A fitted model's guesses for materials that may not exist (not first-principles results)

- CaLaLiTe3 (space group P21/m): ML-r²SCAN+rVV10 and r²SCAN hole polaron binding 35 meV
- RbMgVO4 (space group Pnma): ML-DFT-r2SCAN r2SCAN gap without the coupling 4.15 eV
- TiReSc (space group P-62m): ML-DFT-r2SCAN cohesive energy 5.77 eV/atom
- rhombohedral MnMg3Br8 (space group R-3m): ML-r²SCAN+U+rVV10 hole mass (in the ab plane) 2.22 m_e
- monoclinic Pd4RhSr (space group P2_1): ML-DFT-r2SCAN reflectance (633 nm) 63.5 %
- monoclinic Au3ZrMg9Ba2 (space group P2_1/m): ML-DFT-r2SCAN highest plasma frequency 3.25 eV
- tetragonal PtRhNb6 (space group I4/mmm): ML-DFT-r2SCAN cohesive energy with spin-orbit coupling 6.38 eV/atom
- tetragonal Pt14PdRu (space group P4/mmm): ML-DFT-r2SCAN size of the spin polarisation at Fermi level 3.4 %